Estimates, from a fitted model

# ML-estimated highest Γ-point phonon frequency [cm^-1]; ML-estimated θ_D [K]; ML-estimated volume per atom [Å³]
Nb6AgPd: 262, 300, 17.45
YbP2Ru2: 448, 327, 15.32
Zr4I3BrN4: 676, 234, 21.9
Sm3W(BrO2)3 (P63/m): 733, 299, 16.26
Ba3SrGeN4: 675, 247, 20.6
WMoO4: 734, 518, 11.06
HgCd7Te8: 158, 155, 33.5
Hf3GeN: 504, 318, 16.18